Machine-learning estimates

an ML model of a learned potential predicts that amorphous Si82Al18 oxynitride with 19% N has a dens. of 2.48 g/cm^3.
ML-r2SCAN+rVV10 predicts that bilayer CuVP2Se6 (remark: this method failed a lab check) has a work of separation W_sep of 0.272 J m⁻².
ML-hybrid DFT (HSE06) predicts that a N atom occupying a S lattice site (N_S) in orthorhombic TaTlS3 in Pnma (remark: further charges may be stable) has an acceptor level (-/0) above Ev of 0.06 eV.
ML-DFT (r2SCAN) predicts that tetragonal RuFeBa2C in P4/mmm has a formation energy per atom of 0.13 eV atom⁻¹.
ML-DFT (r2SCAN) predicts that orthorhombic Sn5Sc3 in Fddd has a G-modulus of 31.6 GPa.
ML-DFT (r2SCAN) predicts that the (110) cubic SnTe surface in Fm-3m has a VBM depth below vacuum of 4.37 eV.
ML-r2SCAN+rVV10 predicts that 1L-MoSSe (Se side down)/Cu3Au(111) has a Wad (unrelaxed) of 0.75 J m⁻².
ML-r2SCAN+rVV10 gives monoclinic AlRb3S3 in C2/m (temperature: 300) a mean κ_lat at 300 K with no phonon–isotope scattering (r2SCAN phonon BTE) of 0.59 W/m·K.
ML-r2SCAN with HSE06 band edges gives a LaPt2/H-terminated diamond(100) Schottky contact (remark: this method failed a lab check) an n-type Schottky barrier of 3.48 eV.
ML-DFT (r2SCAN) gives Re3B on SiGe(001) an areal energy density of the interface of 1.55 J m⁻².
ML-DFT (r2SCAN) gives orthorhombic Pt4Ni4In10Zn8Ca11 in Cmcm a formation energy per atom of -0.56 eV atom⁻¹.
ML-DFT (PBEsol) gives monoclinic Mo13Ca in P21/m an electron-phonon resistivity at 300 K of 26.8 μΩ cm.
ML-DFT (r2SCAN) gives orthorhombic Th4Nb6LiSe10 in Cmmm an incompressibility of 98 GPa.
ML-r2SCAN+rVV10 gives Al(001) on TaN-ended Ta2N(10−11) (ε-Fe2N structure) (remark: this method failed a lab check) a W_sep of 2.43 J m⁻².
ML-DFT (r2SCAN) gives a neutral O vacancy in Y2Te4O11 in C2/c (O-rich) an E_form of 3.00 eV.
ML-DFT (r2SCAN) predicts that monoclinic Al3YNd4BaO15 in Cc has a high-frequency dielectric constant ε∞ (r2SCAN) of 4.27.
ML-DFT (r2SCAN) predicts that the (02-21) surface of Nb7Ir4 in R-3m has a F adsorption energy (r2SCAN) of -2.40 eV.
ML-r2SCAN+rVV10 with HSE06 band edges gives 1L-arsenene/Co(10-10) (remark: this method failed a lab check) an n-type Schottky barrier of 0.82 eV.
ML-hybrid DFT (HSE06) gives rhombohedral Sb3AsTe6 in R3m a clamped-ion dielectric permittivity ε(∞) of 30.4.
ML-HSE06 + spin-orbit coupling predicts that a Si0.375Ge0.59375Sn0.03125/Si0.78125Ge0.1875Sn0.03125 heterostructure, pseudomorphic on GaAs(001) (remark: this method failed a lab check) has a valence band offset Ev(Si0.375Ge0.59375Sn0.03125) − Ev(Si0.78125Ge0.1875Sn0.03125) of 0.22 eV.
ML-DFT (r2SCAN) gives Ni3Ru/HfO2 (remark: a learned potential made the glass; this method failed a lab check) an effective work function of 4.33 eV.
an ML model of the study of a defect (r2SCAN+rVV10, against HSE06's band edges, with one trapped carrier's self-interaction removed) predicts that a Br atom occupying a Se lattice site (Br_Se) in tetragonal AlCd2AgSe4 in I-42m (remark: further charges may be stable) has an E_f(defect) at EF = (EV + EC)/2 for the most favorable chemical potentials of 0.56 eV.
ML-r2SCAN on a learned potential's paths gives Ge vacancy (V_Ge) diffusion in cubic HfGe in Fm-3m (path: the easiest) a diffusion energy barrier of 1.89 eV.
ML-DFT (r2SCAN) predicts that Ba3Nb/Al2O3 (remark: a learned potential made the glass) has a W_sep (unrelaxed) of 2.45 J m⁻².